Surrogate-model predictions

At the ML-estimated HSE06 level, a Co atom at an interstitial site beside Re replacing a Hf atom in monoclinic HfO2 (space group P21/c) shows a binding energy (positive if they attract) (Re_Hf(-2) + Co_i(0) → Re_Hf–Co_i(-2)) of 1.15 eV.